Surrogate-model predictions for possibly hypothetical materials (not calculations)

an ML model of the study of adsorption in HSE06 (starting from r2SCAN's structures) run on rhombohedral AlMn₃AsP₂ (#146), (011̄2) face finished: DFT-HSE06 adsorption energy of atomic nitrogen = 0.03 eV
ML-BEEF-vdW, on RPBE's structures run on tetragonal zirconium zinc antimonide (Zr₂₃ZnSb₄) (#111), (103) face finished: adsorption energy ΔE_N calculated with the BEEF-vdW functional = -3.16 eV
an ML model of the study of adsorption in HSE06 (starting from r2SCAN's structures) run on Nb4VCo3N (R-3m), (02-21) surface finished: DFT-HSE06 adsorption energy of atomic hydrogen = -1.14 eV
an ML model of the study of adsorption in HSE06+D4 (starting from r2SCAN's structures) run on tetragonal ordered AgIn₀.₅Ga₀.₅Te₂ (#82), (110) face finished: ΔE_ads of O (HSE06-D4) = 1.72 eV
an ML model of the study of adsorption in HSE06 (starting from r2SCAN's structures) run on monoclinic barium gold indium sulfide (BaAu₂InS₄) (#11), (111̄) face finished: adsorption energy E_ads of CO calculated with the HSE06 hybrid functional = -0.39 eV
an ML model of the study of adsorption in HSE06+D4 (starting from r2SCAN's structures) run on orthorhombic hafnium nickel boride (HfNiB₄) (#55), (100) face finished: ΔE_ads of O (HSE06-D4) = -1.72 eV
ML-RPBE run on monoclinic Pt-Ga compound Pt₂Ga₅ (#15), (201̄) face finished: DFT-RPBE adsorption energy E_ads of H = 0.13 eV
ML-DFT-r2SCAN run on orthorhombic RaGe₂O₅ (#64), (001) face finished: r²SCAN ΔE_ads(Cl) = 1.24 eV
ML-DFT-r2SCAN run on cubic In-Sn compound InSn (#198), (100) face finished: r²SCAN ΔE_ads(O) = 0.50 eV
an ML model of the study of adsorption in HSE06 (starting from r2SCAN+rVV10's structures) run on Pd2TeSe (P42/nmc), (102) surface finished: adsorption energy E_ads of CO calculated with the HSE06 hybrid functional = -1.01 eV
ML-DFT-r2SCAN run on monoclinic Mn-Mo-Os compound MnMoOs₄ (#3), (010) face finished: r²SCAN ΔE_ads(H) = -0.75 eV
ML-RPBE run on cubic Cu₃AsS₄ (#215), (111) face finished: DFT-RPBE adsorption energy E_ads of H = -0.51 eV